K2BaCaIn2F12 [P3] / ML-HSE06 / predicted bandgap energy: 7.42 eV
CaHgBr2 [R-3m] / ML-HSE06 / predicted bandgap energy: 3.91 eV
AlNbSbO6 [P4_2nm] / ML-HSE06 / predicted bandgap energy: 1.44 eV
Sr4N2BrCl [R-3m] / ML-HSE06 / predicted bandgap energy: 2.91 eV
LiLuTe2O8 [P2/c] / ML-DD-r²SCANH with spin-orbit coupling / predicted bandgap energy: 5.07 eV
Tl2LiTaSe4 [P2/c] / ML-DD-r²SCANH with spin-orbit coupling / predicted bandgap energy: 1.40 eV
BaLaMgNbO6 [F-43m] / ML-DD-r²SCANH with spin-orbit coupling / predicted bandgap energy: 5.47 eV
Ni2RhGe [P4/nbm] / ML-HSE06 / predicted bandgap energy: 0.00 eV